# Estimates from a network trained on simulations

When an amorphous SiO2–HfO2 dielectric stack incorporating a layer of Nb–Th–O with cation fractions of 50% Nb and 50% Th is calculated with ML-DFT (r2SCAN) (remark: a learned potential made the glass; this method failed a lab check; the HfO2 is largely crystalline), the V_t shift is -0.220 V.
When an amorphous SiO2–HfO2 dielectric stack incorporating a layer of U–Sn–O with cation fractions of 75% U and 25% Sn is calculated with ML-DFT (r2SCAN) (remark: a learned potential made the glass; this method failed a lab check; the HfO2 is largely crystalline), the V_t shift is -0.193 V.
We ran ML-DFT (r2SCAN) on an amorphous SiO2–HfO2 dielectric stack incorporating a layer of Mg–Pr–O with cation fractions of 75% Mg and 25% Pr (remark: a learned potential made the glass; this method failed a lab check; the HfO2 is largely crystalline) and found that its V_t shift is -0.435 V.
When an amorphous SiO2–HfO2 dielectric stack incorporating a layer of In–Lu–O with cation fractions of 50% In and 50% Lu is calculated with ML-DFT (r2SCAN) (remark: a learned potential made the glass; this method failed a lab check; the HfO2 is largely crystalline), the V_t shift is -0.171 V.
When an amorphous SiO2–HfO2 dielectric stack incorporating a layer of P–Sm–O with cation fractions of 75% P and 25% Sm is calculated with ML-DFT (r2SCAN) (remark: a learned potential made the glass; this method failed a lab check; the HfO2 is largely crystalline), the V_t shift is -0.457 V.
When an amorphous SiO2–HfO2 dielectric stack incorporating a layer of Sr–Mg–O with cation fractions of 75% Sr and 25% Mg is calculated with ML-DFT (r2SCAN) (remark: a learned potential made the glass; this method failed a lab check; the HfO2 is largely crystalline), the V_t shift is -1.007 V.
We ran ML-DFT (r2SCAN) on an amorphous SiO2–HfO2 dielectric stack incorporating a layer of Pm–Ag–O with cation fractions of 75% Pm and 25% Ag (remark: a learned potential made the glass; this method failed a lab check; the HfO2 is largely crystalline) and found that its V_t shift is -0.773 V.
We ran ML-DFT (r2SCAN) on amorphous SiO2/HfO2 with an oxide layer of 75% Tc and 25% Mo (remark: a learned potential made the glass; this method failed a lab check; the HfO2 is largely crystalline) and found that its V_t shift is -0.210 V.
When amorphous SiO2/HfO2 with a dipole layer of Tl oxide (10.9×10¹⁴ cations/cm²) is calculated with ML-DFT (r2SCAN) (remark: a learned potential made the glass; this method failed a lab check; the HfO2 is largely crystalline), the V_t shift is -1.157 V.
We ran ML-DFT (r2SCAN) on an amorphous SiO2–HfO2 dielectric stack incorporating a layer of Mg–Yb–O with cation fractions of 50% Mg and 50% Yb (remark: a learned potential made the glass; this method failed a lab check; the HfO2 is largely crystalline) and found that its V_t shift is -0.306 V.
When an amorphous SiO2–HfO2 dielectric stack incorporating a layer of V–Th–O with cation fractions of 75% V and 25% Th is calculated with ML-DFT (r2SCAN) (remark: a learned potential made the glass; this method failed a lab check; the HfO2 is largely crystalline), the V_t shift is -0.238 V.
We ran ML-DFT (r2SCAN) on an amorphous SiO2–HfO2 dielectric stack incorporating a layer of Ti–Pa–O with cation fractions of 75% Ti and 25% Pa (remark: a learned potential made the glass; this method failed a lab check; the HfO2 is largely crystalline) and found that its V_t shift is -0.118 V.
When amorphous SiO2/HfO2 with an oxide layer of 50% Sc and 50% Ta, at 10.9×10¹⁴ cations/cm² is calculated with ML-DFT (r2SCAN) (remark: a learned potential made the glass; this method failed a lab check; the HfO2 is largely crystalline), the V_t shift is -0.094 V.
When an amorphous SiO2–HfO2 dielectric stack incorporating a layer of Ti–Ba–O with cation fractions of 75% Ti and 25% Ba is calculated with ML-DFT (r2SCAN) (remark: a learned potential made the glass; this method failed a lab check; the HfO2 is largely crystalline), the V_t shift is -0.495 V.
When an amorphous SiO2–HfO2 dielectric stack incorporating a layer of V–Mg–O with cation fractions of 75% V and 25% Mg is calculated with ML-DFT (r2SCAN) (remark: a learned potential made the glass; this method failed a lab check; the HfO2 is largely crystalline), the V_t shift is -0.198 V.